Surrogate-model predictions

| Compound | Functional | Remark | Work of separation [J/m²] |
|---|---|---|---|
| F-43m TbNiSb(110) on F-43m GaP(110) | ML-predicted r2SCAN+rVV10 | - | 1.4 |
| Pm3̄m TmMg(100) deposited on Cmcm VB(010) | ML-predicted r2SCAN+rVV10 | - | 3.4 |
| I4₁md NbAs(001) deposited on Pnma BaI₂(101) | ML-predicted r2SCAN+rVV10 | this method failed a lab check: work of separation | 0.9 |
| I4/mcm TiSb₂(110) deposited on Fm3̄m NaCl(100) | ML-predicted r2SCAN+rVV10 | this method failed a lab check: work of separation | 0.3 |
| Sr(111) on BeO(10−10) (wurtzite structure) | ML-predicted r2SCAN+rVV10 | this method failed a lab check: a work of adhesion's change between two substrates | 0.5 |
| P21/m HfTe3(001) on Fm-3m Cu(110) | ML-predicted r2SCAN+rVV10 | - | 1.3 |